Predictions of a model fitted to DFT for materials that may not exist (not simulated directly).

La4SeSO8 in Cmce, S and La on each other's sites, charge: 0 by ML-r²SCAN -> energy to exchange two nearby atoms 5.63 eV
Bi4Te3 in R-3m, Bi and Te on each other's sites, charge: 0 by ML-r2SCAN+rVV10 -> energy to exchange two nearby atoms 0.03 eV
Si5Se6S4 in I-4, Se and S on each other's sites, charge: 0 by ML-r2SCAN+rVV10 -> energy to exchange two nearby atoms 0.16 eV
rhombohedral UNiAl<sub>4</sub>Pd<sub>2</sub> in R-3m, #166, Al_Pd + Pd_Al antisite pair, charge: 0 by ML-r²SCAN -> energy to exchange two nearby atoms 0.93 eV